Hint: In1 Pd2 Ti1 has an ML-estimated enthalpy of formation of -0.49 eV/atom. Hint: Cs0.7Rb0.3Cl has an ML-estimated enthalpy of formation of -2.14 eV/atom. Hint: GdMn0.01Co0.99O2.968 has an ML-estimated enthalpy of formation of -2.60 eV/atom. Hint: orthorhombic Mo1.47Pt1.53 (Immm) has an ML-estimated enthalpy of formation of -0.23 eV/atom.